Properties predicted by machine learning for possibly hypothetical materials (not simulated directly)

With ML-r²SCAN+rVV10, we obtain for bilayer MnSb$_{2}$F$_{12}$ (remark: this method failed a lab check) a work of separation of 0.28 J/m².
Calculations on bilayer SnP with ML-r²SCAN+rVV10 (remark: this method failed a lab check) yield a work of separation of 0.36 J/m².
Calculations on bilayer CoBr2O6 with ML-r²SCAN+rVV10 (remark: this method failed a lab check) yield a work of separation of 0.49 J/m².
With ML-r²SCAN+rVV10, we obtain for bilayer CaHI (remark: this method failed a lab check) a work of separation of 0.23 J/m².
With ML-r²SCAN+rVV10, we obtain for bilayer Ta$_{2}$AgF$_{12}$ (remark: this method failed a lab check) a work of separation of 0.26 J/m².
With ML-r²SCAN+rVV10, we obtain for bilayer NbFeSe$_{3}$ (remark: this method failed a lab check) a work of separation of 0.32 J/m².
With ML-r²SCAN+rVV10, we obtain for bilayer NbTe$_{4}$I (remark: this method failed a lab check) a work of separation of 0.28 J/m².
Calculations on bilayer Nb$_{2}$CSe$_{2}$ with ML-r²SCAN+rVV10 (remark: this method failed a lab check) yield a work of separation of 0.39 J/m².
Calculations on bilayer AcAgP$_{2}$Se$_{6}$ with ML-r²SCAN+rVV10 (remark: this method failed a lab check) yield a work of separation of 0.26 J/m².
Calculations on bilayer CrSeBr with ML-r²SCAN+rVV10 (remark: this method failed a lab check) yield a work of separation of 0.24 J/m².
With ML-r²SCAN+rVV10, we obtain for bilayer ZrCl$_{2}$ (remark: this method failed a lab check) a work of separation of 0.25 J/m².
Calculations on bilayer NaGePO3F(OH) with ML-r²SCAN+rVV10 (remark: this method failed a lab check) yield a work of separation of 0.48 J/m².
Calculations on bilayer BiAsO$_{3}$ with ML-r²SCAN+rVV10 (remark: this method failed a lab check) yield a work of separation of 0.37 J/m².
Calculations on bilayer NbOsSe4 with ML-r²SCAN+rVV10 (remark: this method failed a lab check) yield a work of separation of 0.37 J/m².
With ML-r²SCAN+rVV10, we obtain for bilayer HgBi2Te4 (remark: this method failed a lab check) a work of separation of 0.33 J/m².
With ML-r²SCAN+rVV10, we obtain for bilayer CoF$_{3}$ (remark: this method failed a lab check) a work of separation of 0.33 J/m².
With ML-r²SCAN+rVV10, we obtain for bilayer VI$_{2}$ (remark: this method failed a lab check) a work of separation of 0.21 J/m².
With ML-r²SCAN+rVV10, we obtain for bilayer ZnCo$_{3}$I$_{2}$(OH)$_{6}$ (remark: this method failed a lab check) a work of separation of 0.54 J/m².
Calculations on bilayer NbNi$_{2}$SSe with ML-r²SCAN+rVV10 (remark: this method failed a lab check) yield a work of separation of 0.38 J/m².
Calculations on bilayer AgInP$_{2}$Se$_{6}$ with ML-r²SCAN+rVV10 (remark: this method failed a lab check) yield a work of separation of 0.27 J/m².
Calculations on bilayer Ta$_{3}$IrSe$_{8}$ with ML-r²SCAN+rVV10 (remark: this method failed a lab check) yield a work of separation of 0.34 J/m².
With ML-r²SCAN+rVV10, we obtain for bilayer TiSe5 (remark: this method failed a lab check) a work of separation of 0.29 J/m².
Calculations on bilayer YTe$_{3}$ with ML-r²SCAN+rVV10 (remark: this method failed a lab check) yield a work of separation of 0.38 J/m².
Calculations on bilayer NaW$_{2}$O$_{2}$Br$_{6}$ with ML-r²SCAN+rVV10 (remark: this method failed a lab check) yield a work of separation of 0.24 J/m².